Surrogate-model predictions

Q: What does surrogate r2SCAN+rVV10 give for Cu(001) on a LiYF4(101) substrate (remark: this method failed a lab check: a work of adhesion's change between two substrates)?
A: The work of separation (WoS) is 0.48 J m⁻².

Q: What does surrogate r2SCAN+rVV10 give for TaB(010) deposited on ScSi(111)?
A: The work of interfacial separation is 3.95 J m⁻².

Task: estimate the surrogate r2SCAN+rVV10 result for hexagonal Co(10-10) deposited on V2C(010).
Answer: work of interfacial separation 4.53 J m⁻²

Task: estimate the surrogate r2SCAN+rVV10 result for AlSb(110) deposited on Ba3Nb2O8(0001).
Answer: work of interfacial separation 0.44 J m⁻²

Q: What does surrogate r2SCAN+rVV10 give for CaHBr(001) deposited on SnO(001)?
A: The work of interfacial separation is 0.29 J m⁻².

Q: What does surrogate r2SCAN+rVV10 give for I4/mmm Th2N2Te(101) on Immm Na2PtO2(011)?
A: The work of interfacial separation is 0.98 J m⁻².

Q: What does surrogate r2SCAN+rVV10 give for P63mc GaN(11-20) on P21/c La2Si2O7(011)?
A: The work of interfacial separation is 1.23 J m⁻².

Q: What does surrogate r2SCAN+rVV10 give for I41md TaAs(001) on P4132 Nb3Al2C(100)?
A: The work of interfacial separation is 3.86 J m⁻².

Q: What does surrogate r2SCAN+rVV10 give for BaSiO3(001) deposited on Al5C3N(0001)?
A: The work of interfacial separation is 0.91 J m⁻².

Task: estimate the surrogate r2SCAN+rVV10 result for Sn(100) on a MoSi2(001) substrate (remark: this method has passed no lab check, and failed one on pairs that react).
Answer: work of separation (WoS) 1.59 J m⁻²

Task: estimate the surrogate r2SCAN+rVV10 result for Sn(100) deposited on PrMg(110).
Answer: work of interfacial separation 1.86 J m⁻²

Task: estimate the surrogate r2SCAN+rVV10 result for TiSb2(101) deposited on Fe2B(101).
Answer: work of interfacial separation 2.84 J m⁻²

Task: estimate the surrogate r2SCAN+rVV10 result for Li(100) deposited on CsAu(110) (remark: this method failed a lab check: work of separation).
Answer: work of interfacial separation 0.8 J m⁻²

Task: estimate the surrogate r2SCAN+rVV10 result for MgAg(111) deposited on CaZn2P2(10-11) (remark: this method failed a lab check: work of separation).
Answer: work of interfacial separation 1.18 J m⁻²

Task: estimate the surrogate r2SCAN+rVV10 result for ScPt3(100) deposited on Ni3Sn4(100).
Answer: work of interfacial separation 3.41 J m⁻²

Task: estimate the surrogate r2SCAN+rVV10 result for WSi2(101) deposited on Ti2GaC(0001).
Answer: work of interfacial separation 4.37 J m⁻²

Task: estimate the surrogate r2SCAN+rVV10 result for NbTe2(10-1) deposited on TiGa3(112).
Answer: work of interfacial separation 0.88 J m⁻²

Q: What does surrogate r2SCAN+rVV10 give for TiSb2(112) deposited on NiSi2(110)?
A: The work of interfacial separation is 1.47 J m⁻².

Task: estimate the surrogate r2SCAN+rVV10 result for CoSn(0001) deposited on NdMg2(100).
Answer: work of interfacial separation 2.91 J m⁻²

Task: estimate the surrogate r2SCAN+rVV10 result for YGe3(010) deposited on Ho2O2Se(0001) (remark: this method failed a lab check: work of separation).
Answer: work of interfacial separation 1.65 J m⁻²

Task: estimate the surrogate r2SCAN+rVV10 result for P63/mmc Co(10-10) on Pbam Ru5Si3(100).
Answer: work of interfacial separation 4.52 J m⁻²

Q: What does surrogate r2SCAN+rVV10 give for HoTe(100) deposited on TaRuSb(110) (remark: this method failed a lab check: work of separation)?
A: The work of interfacial separation is 1.82 J m⁻².

Q: What does surrogate r2SCAN+rVV10 give for BaMoO3(111) deposited on GaSe(0001) (P6_3/mmc) (remark: this method failed a lab check: work of separation)?
A: The work of interfacial separation is 0.81 J m⁻².

Q: What does surrogate r2SCAN+rVV10 give for Ta2Si(101) deposited on CuGaO2(01-12) (remark: this method failed a lab check: work of separation)?
A: The work of interfacial separation is 1.71 J m⁻².

Task: estimate the surrogate r2SCAN+rVV10 result for PtSe2(0001) deposited on KCuO2(110) (remark: this method failed a lab check: work of separation).
Answer: work of interfacial separation 0.27 J m⁻²

Task: estimate the surrogate r2SCAN+rVV10 result for Cmce Ga(111) on Pm-3m TiTc(110).
Answer: work of interfacial separation 3.65 J m⁻²

Q: What does surrogate r2SCAN+rVV10 give for TaSe3(10-2) deposited on Nb3Se4(10-10)?
A: The work of interfacial separation is 1.36 J m⁻².

Q: What does surrogate r2SCAN+rVV10 give for PaN(111) deposited on SrO(100) (remark: this method failed a lab check: work of separation)?
A: The work of interfacial separation is 1.06 J m⁻².

Q: What does surrogate r2SCAN+rVV10 give for NbTe4(110) deposited on SiTe2(10-10)?
A: The work of interfacial separation is 0.25 J m⁻².

Task: estimate the surrogate r2SCAN+rVV10 result for Na3OCl(100) deposited on Er2O2Se(0001).
Answer: work of interfacial separation 1.02 J m⁻²

Task: estimate the surrogate r2SCAN+rVV10 result for LuPd(100) deposited on InGaO3(10-12) (remark: this method failed a lab check: work of separation).
Answer: work of interfacial separation 4.48 J m⁻²

Task: estimate the surrogate r2SCAN+rVV10 result for K(110) on a SrO-terminated SrTiO3(001) substrate (remark: this method failed a lab check: a work of adhesion's change between two substrates).
Answer: work of separation (WoS) 0.25 J m⁻²